Machine-learning estimates, not calculations

## Ir(001) on WSi2(101) (molybdenum disilicide structure)
ML-predicted r²SCAN+rVV10 results
remark: this method has passed no lab check, and failed one on pairs that react
work of separation W$_{sep}$: 5.07 J/m^2

## I4/mmm Y2BiO2(103) on Pnma LaYO3(100)
ML-predicted r²SCAN+rVV10 results
remark: this method failed a lab check: work of separation
work of separation W$_{sep}$: 1.32 J/m^2

## V$_3$Sn(110) (Pm$\bar{3}$n) grown on YPt$_3$(111) (Pm$\bar{3}$m)
ML-predicted r²SCAN+rVV10 results
work of separation W$_{sep}$: 4.67 J/m^2

## NaF(100) (Fm$\bar{3}$m) grown on TaON(100) (P2$_1$/c)
ML-predicted r²SCAN+rVV10 results
work of separation W$_{sep}$: 0.35 J/m^2

## PdSb$_2$(110) (Pa$\bar{3}$) grown on LaMg$_2$(110) (Fd$\bar{3}$m)
ML-predicted r²SCAN+rVV10 results
work of separation W$_{sep}$: 2.81 J/m^2

## La(0001) (P6$_3$/mmc) grown on Co(100) (Fm$\bar{3}$m)
ML-predicted r²SCAN+rVV10 results
work of separation W$_{sep}$: 3.39 J/m^2

## KDyS$_2$(10$\bar{1}$4) (R$\bar{3}$m) grown on BaTiO$_3$(210) (P4mm)
ML-predicted r²SCAN+rVV10 results
work of separation W$_{sep}$: 1.38 J/m^2

## PaN(100) (Fm$\bar{3}$m) grown on SnO(001) (P4/nmm)
ML-predicted r²SCAN+rVV10 results
remark: this method failed a lab check: work of separation
work of separation W$_{sep}$: 1.02 J/m^2

## In(101) on top of TiO2-terminated cubic perovskite-structured BaTiO$_3$(001)
ML-predicted r²SCAN+rVV10 results
remark: this method failed a lab check: a work of adhesion's change between two substrates
work of separation W$_{sep}$: 0.84 J/m^2

## Fm-3m PaN(100) on Pm-3n Nb3Sn(100)
ML-predicted r²SCAN+rVV10 results
work of separation W$_{sep}$: 2.6 J/m^2

## NiAl(110) on top of rhombohedral trifluoride-structured AlF$_3$(10$\bar{1}$0)
ML-predicted r²SCAN+rVV10 results
remark: this method failed a lab check: a work of adhesion's change between two substrates
work of separation W$_{sep}$: 0.26 J/m^2

## Cmcm TlI(010) on P-31m SrSb2O6(11-20)
ML-predicted r²SCAN+rVV10 results
work of separation W$_{sep}$: 0.54 J/m^2

## CsGeI$_3$(11$\bar{2}$0) (R3m) grown on InP(110) (F$\bar{4}$3m)
ML-predicted r²SCAN+rVV10 results
work of separation W$_{sep}$: 0.34 J/m^2

## WC(11$\bar{2}$0) (P$\bar{6}$m2) grown on NbN(10$\bar{1}$0) (P$\bar{6}$m2)
ML-predicted r²SCAN+rVV10 results
work of separation W$_{sep}$: 3.32 J/m^2

## TiGa$_3$(001) (I4/mmm) grown on Sr$_2$Ge(001) (Pnma)
ML-predicted r²SCAN+rVV10 results
remark: this method failed a lab check: work of separation
work of separation W$_{sep}$: 1.36 J/m^2

## CdP$_2$(110) (Pna2$_1$) grown on HfSe$_3$(10$\bar{1}$) (P2$_1$/m)
ML-predicted r²SCAN+rVV10 results
work of separation W$_{sep}$: 0.54 J/m^2